Estimates for ideal, clean interfaces

crystal, functional, remark, result
Na (110)/TiO2 (110) (brookite type), ML-predicted r²SCAN+rVV10, this method failed a lab check: a work of adhesion's change between two substrates, work of separation (WoS) 1.4 J/m²
hexagonal Pd2Ge (10-10) on cubic PbSe (100), ML-predicted r²SCAN+rVV10, this method failed a lab check: work of separation, work of interfacial separation 1.2 J/m²
monoclinic HfTe3 (001) on Pu2C3-type Y2C3 (110), ML-predicted r²SCAN+rVV10, -, work of interfacial separation 1.8 J/m²
body-centered cubic Nb (110) on orthorhombic Sr2PdO3 (001), ML-predicted r²SCAN+rVV10, this method failed a lab check: work of separation, work of interfacial separation 1.8 J/m²
cubic Rb2Se (110) on cubic perovskite KTaO3 (110), ML-predicted r²SCAN+rVV10, -, work of interfacial separation 0.8 J/m²
tetragonal RuIn3 (101) on cubic BeSe (110), ML-predicted r²SCAN+rVV10, -, work of interfacial separation 0.8 J/m²
cubic TiRu (110) on orthorhombic HfSi (001), ML-predicted r²SCAN+rVV10, -, work of interfacial separation 3.6 J/m²
P63/mmc Co(10-11) on I4/mmm Pt2Si(101), ML-predicted r²SCAN+rVV10, -, work of interfacial separation 3.1 J/m²
P63/mmc Co(10-10) on R-3m Bi2Se3(0001), ML-predicted r²SCAN+rVV10, this method failed a lab check: work of separation, work of interfacial separation 1.4 J/m²
FeB-type TiB (210) on tetragonal SrGa4 (103), ML-predicted r²SCAN+rVV10, -, work of interfacial separation 2.4 J/m²
cubic LaH2 (111) on orthorhombic RuAs2 (010), ML-predicted r²SCAN+rVV10, this method failed a lab check: work of separation, work of interfacial separation 1.9 J/m²
hexagonal MoP (0001) on rhombohedral MgTiO3 (0001), ML-predicted r²SCAN+rVV10, this method failed a lab check: work of separation, work of interfacial separation 1.5 J/m²
monoclinic Nb6C5 (110) on tetragonal Zr2Si (211), ML-predicted r²SCAN+rVV10, -, work of interfacial separation 4.2 J/m²
F-43m ZnTe(100) on Pm-3m Mg3NF3(100), ML-predicted r²SCAN+rVV10, -, work of interfacial separation 0.8 J/m²
P6/mmm TaB2(10-11) on P42/n Ag4SiO4(101), ML-predicted r²SCAN+rVV10, this method failed a lab check: work of separation, work of interfacial separation 2 J/m²
face-centered cubic Pt (111) on cubic Ca3SnO (100), ML-predicted r²SCAN+rVV10, this method failed a lab check: work of separation, work of interfacial separation 1.8 J/m²
H-phase Ti2AlN (0001) on rhombohedral RbYS2 (0001), ML-predicted r²SCAN+rVV10, this method failed a lab check: work of separation, work of interfacial separation 0.3 J/m²
CrSi2-type TaGe2 (10-10) on hexagonal Hf (0001), ML-predicted r²SCAN+rVV10, -, work of interfacial separation 3.9 J/m²
3C-Ag (111) on tetragonal AgTcO4 (112), ML-predicted r²SCAN+rVV10, this method failed a lab check: work of separation, work of interfacial separation 0.8 J/m²
tetragonal ThOS (001) on orthorhombic Sr2Nb2O7 (010), ML-predicted r²SCAN+rVV10, -, work of interfacial separation 0.7 J/m²
Pb (001)/C-terminated ζ-Fe2N-type W2C (110), ML-predicted r²SCAN+rVV10, "this method has passed no lab check, and failed one on pairs that react", work of separation (WoS) 1.4 J/m²
Ag (001)/lithium niobate-type LiTaO3 (11−20), ML-predicted r²SCAN+rVV10, this method failed a lab check: a work of adhesion's change between two substrates, work of separation (WoS) 0.8 J/m²
TiAl (101)/TaN-terminated TaN (0001) (ε-TaN type), ML-predicted r²SCAN+rVV10, "this method has passed no lab check, and failed one on pairs that react", work of separation (WoS) 3.4 J/m²
tetragonal ZrH2 (112) on tetragonal Nb4O5 (100), ML-predicted r²SCAN+rVV10, -, work of interfacial separation 4 J/m²
hexagonal Mg (10-11) on orthorhombic PtGeSe (010), ML-predicted r²SCAN+rVV10, this method failed a lab check: work of separation, work of interfacial separation 1.7 J/m²
cubic Nb3Pt (100) on rhombohedral CaCN2 (01-12), ML-predicted r²SCAN+rVV10, this method failed a lab check: work of separation, work of interfacial separation 1.3 J/m²
hexagonal NbN (10-12) on tetragonal SnO (001), ML-predicted r²SCAN+rVV10, this method failed a lab check: work of separation, work of interfacial separation 1.5 J/m²
tetragonal Ti3Ge (101) on cubic PtSn2 (110), ML-predicted r²SCAN+rVV10, -, work of interfacial separation 2.4 J/m²
Bi(0001) on GaN(11−20) (wurtzite structure), ML-predicted r²SCAN+rVV10, this method failed its lab check, work of separation (WoS) 0.6 J/m²
Pm-3m VTc(100) on Fm-3m PbS(110), ML-predicted r²SCAN+rVV10, this method failed a lab check: work of separation, work of interfacial separation 2.8 J/m²
3C-Ag (110) on tetragonal AgLaOS (001), ML-predicted r²SCAN+rVV10, this method failed a lab check: work of separation, work of interfacial separation 1.7 J/m²
CuZn (110)/antifluorite-type Na2O (111), ML-predicted r²SCAN+rVV10, this method failed a lab check: a work of adhesion's change between two substrates, work of separation (WoS) 0.7 J/m²